{"formula": "RbK₂GdNb₂O₈", "sg": "P3̄m1", "xc": "ML-DFT (r2SCAN)", "E_coh per atom [eV per atom]": 5.83}
{"formula": "potassium sodium cadmium antimonide KNaCd₂Sb₂", "sg": "P3̄m1", "xc": "ML-r2SCAN+rVV10", "E_coh per atom [eV per atom]": 2.16}
{"formula": "Ca₄CdNi₃TeC₃", "sg": "P3m1", "xc": "ML-DFT (r2SCAN)", "E_coh per atom [eV per atom]": 4.49}
{"formula": "potassium stannate (K₂SnO₃)", "sg": "Cmcm", "xc": "ML-DFT (r2SCAN)", "E_coh per atom [eV per atom]": 4.06}
{"formula": "Sc3TiRu4", "sg": "Im-3m", "xc": "ML-DFT (r2SCAN)", "E_coh per atom [eV per atom]": 5.88}
{"formula": "La3Rh7Se4", "sg": "C2/m", "xc": "ML-DFT (r2SCAN)", "E_coh per atom [eV per atom]": 5.26}
{"formula": "lanthanum bismuth bromide La₄Bi₃Br", "sg": "I4/mmm", "xc": "ML-r2SCAN+rVV10", "E_coh per atom [eV per atom]": 4.68}
{"formula": "intermetallic Sc₂Pt₄InAl", "sg": "P3̄m1", "xc": "ML-DFT (r2SCAN)", "E_coh per atom [eV per atom]": 5.72}
{"formula": "titanium beryllium carbide Ti₃Be₂C₄", "sg": "Pnnm", "xc": "ML-DFT (r2SCAN)", "E_coh per atom [eV per atom]": 6.43}
{"formula": "strontium titanium aluminum selenide Sr₂TiAlSe₅", "sg": "Immm", "xc": "ML-r2SCAN+rVV10", "E_coh per atom [eV per atom]": 4.60}
{"formula": "intermetallic Pr₆Co₂Pt", "sg": "Immm", "xc": "ML-DFT (r2SCAN)", "E_coh per atom [eV per atom]": 4.58}
{"formula": "cesium sodium thallium iodide CsNa₂TlI₄", "sg": "P2/m", "xc": "ML-r2SCAN+rVV10", "E_coh per atom [eV per atom]": 2.71}
{"formula": "K₂MgZnSi₄O₁₁", "sg": "Cm", "xc": "ML-DFT (r2SCAN)", "E_coh per atom [eV per atom]": 5.68}
{"formula": "Ba2La2ZnGe3O12", "sg": "P-1", "xc": "ML-DFT (r2SCAN)", "E_coh per atom [eV per atom]": 5.61}
{"formula": "Ba₄YAsS₈", "sg": "Cmmm", "xc": "ML-DFT (r2SCAN)", "E_coh per atom [eV per atom]": 4.58}
{"formula": "In₇Te₂S₁₁", "sg": "I4/mcm", "xc": "ML-r2SCAN+rVV10", "E_coh per atom [eV per atom]": 3.42}
{"formula": "intermetallic Co₁₃Ni₂", "sg": "P1̄", "xc": "ML-DFT (r2SCAN)", "E_coh per atom [eV per atom]": 4.70}
{"formula": "intermetallic Fe₃Al₇", "sg": "I4/mmm", "xc": "ML-DFT (r2SCAN)", "E_coh per atom [eV per atom]": 4.16}
{"formula": "scandium tin selenide Sc₂SnSe₅", "sg": "R3̄m", "xc": "ML-r2SCAN+rVV10", "E_coh per atom [eV per atom]": 4.45}
{"formula": "Tl₂EuAs₄O₁₂", "sg": "I4̄", "xc": "ML-DFT (r2SCAN)", "E_coh per atom [eV per atom]": 4.28}
{"formula": "intermetallic W₂CuAl₅", "sg": "P4̄m2", "xc": "ML-DFT (r2SCAN)", "E_coh per atom [eV per atom]": 4.91}
{"formula": "barium scandium tin oxide Ba₂ScSnO₆", "sg": "P1", "xc": "ML-DFT (r2SCAN)", "E_coh per atom [eV per atom]": 5.57}
{"formula": "intermetallic ZrScAg", "sg": "I4mm", "xc": "ML-DFT (r2SCAN)", "E_coh per atom [eV per atom]": 4.29}
{"formula": "intermetallic Pt₂Al₃", "sg": "P6₃/mmc", "xc": "ML-r2SCAN+rVV10", "E_coh per atom [eV per atom]": 5.73}
{"formula": "intermetallic Ru₃Co₂Pd₄Sn₃", "sg": "I4/mmm", "xc": "ML-DFT (r2SCAN)", "E_coh per atom [eV per atom]": 4.68}
{"formula": "Tl2TcI2Cl4", "sg": "I4/mmm", "xc": "ML-r2SCAN+rVV10", "E_coh per atom [eV per atom]": 3.08}
{"formula": "intermetallic CuInGaSn", "sg": "Pmmm", "xc": "ML-DFT (r2SCAN)", "E_coh per atom [eV per atom]": 2.99}
{"formula": "thallium cerium hafnium sulfide Tl₃Ce₃HfS₈", "sg": "R3̄m", "xc": "ML-r2SCAN+rVV10", "E_coh per atom [eV per atom]": 5.17}
{"formula": "vanadium titanium boride VTi₂B₄", "sg": "Immm", "xc": "ML-DFT (r2SCAN)", "E_coh per atom [eV per atom]": 6.55}
{"formula": "ScNbBa", "sg": "I4/mmm", "xc": "ML-DFT (r2SCAN)", "E_coh per atom [eV per atom]": 4.01}
{"formula": "FeCu₂TeO₂", "sg": "I4mm", "xc": "ML-DFT (r2SCAN)", "E_coh per atom [eV per atom]": 4.07}
{"formula": "intermetallic MgAu₄In₂Mn", "sg": "R3̄m", "xc": "ML-DFT (r2SCAN)", "E_coh per atom [eV per atom]": 3.26}